Rough figures, taken from calculations and perturbed at random.

This section concerns As in place of N at the interface of AlN on GaN(0001) (2.85×10¹⁴ per cm²), whose energy to move the impurity from the main interface site to the N site in the fourth atomic layer of GaN in approximate HSE06 is 0.02 eV.
For Cu_i at the AlAs/GaAs(001) heterointerface (at a coverage of 1.56 × 10¹⁴ atoms cm⁻²), the E(interstitial at interface) − E(main interface site) expected from approximate r2SCAN is 0.0 eV.
The approximate HSE06 value of the ΔE (interstitial in GaP interior minus main interface site) for Cl in an interfacial interstitial site of the GaP/Si(001) heterostructure (at a coverage of 1.69 × 10¹⁴ atoms cm⁻²) is about 0.73 eV.
Q: What is the approximate r2SCAN energy on the substitutional site in the first atomic layer of Ge relative to the main interface site for Zn in place of Ge or Si at the interface of Si0.5Ge0.5 on Ge(001) (1.55×10¹⁴ per cm²) (remark: the alloy is an ordered stand-in)? A: about 0.1 eV.
If you need the substitutional impurity energy in the third atomic plane of silicon, referenced to the principal interface site for Zn in place of Ge or Si at the interface of Ge on Si(001) (1.69×10¹⁴ per cm²), approximate r2SCAN gives 0.67 eV.
